Estimated by a model fitted to DFT

Task: estimate the ML-HSE06 result for the Te-W pair (Te_As–W_Al) in AlAs (remark: shallow levels aren't counted).
Answer: (0/+1) charge transition level above the VBM 1.41 eV

Q: What does ML-estimated HSE06 give for the Fe-Mo pair (Fe_Ga–Mo_Ga) in GaN?
A: The E_bind (Fermi energy at mid-gap, > 0 is attractive) is 0.18 eV.

Task: estimate the ML-predicted HSE06 result for the Ge-Si pair (Ge_C–Si_C) in 4H-SiC.
Answer: E_bind (Ge_C^• + Si_C^• → (Ge_C–Si_C)^••, > 0 is attractive) 0.75 eV

Q: What does ML-HSE06 give for As on Si's site next to interstitial Cu in α-quartz SiO2 (P3221)?
A: The E_bind (As_Si^× + Cu_i^• → (As_Si–Cu_i)^•, > 0 is attractive) is 0.97 eV.

Task: estimate the ML-predicted HSE06 result for the Mg-Mo pair (Mg_Ga–Mo_Ga) in monoclinic Ga2O3.
Answer: E_bind (Fermi energy at the conduction band edge, > 0 is attractive) 0.02 eV

Task: estimate the surrogate HSE06 result for the La-Na pair (La_Si–Na_i) in beta-Si3N4.
Answer: E_bind (La_Si^× + Na_i^• → (La_Si–Na_i)^•, > 0 is attractive) 0.55 eV

Q: What does estimated HSE06 give for a vacancy of Al next to interstitial Cr in wurtzite AlN (P63mc)?
A: The E_bind (Fermi energy at the valence band edge, > 0 is attractive) is 2.17 eV.

Task: estimate the surrogate HSE06 result for the C-Ni pair (C_i–Ni_i) in Si (remark: shallow levels aren't counted).
Answer: (-1/0) charge transition level above the VBM 0.98 eV

Q: What does ML-predicted HSE06 give for the As-F pair (As_In–F_P) in InP (remark: shallow levels aren't counted)?
A: The (0/+1) charge transition level above the VBM is 1.01 eV.

Q: What does ML-estimated HSE06 give for Be on Hf's site next to interstitial O in monoclinic HfO2 (P21/c)?
A: The E_bind (Be_Hf′′ + O_i^× → (Be_Hf–O_i)′′, > 0 is attractive) is 0.89 eV.

Task: estimate the ML-estimated HSE06 result for O-vacancy-assisted migration of O-site I in GeO2 (P3_121, trigonal) (α-quartz, triply positive).
Answer: migration barrier 2.96 eV

Q: What does ML-predicted HSE06 give for Ge at the Cu position next to B at the Cu position in Cu2O (Pn-3m, no. 224)?
A: The E_bind (B_Cu^•• + Ge_Cu^• → (B_Cu–Ge_Cu)^•••, > 0 is attractive) is -0.87 eV.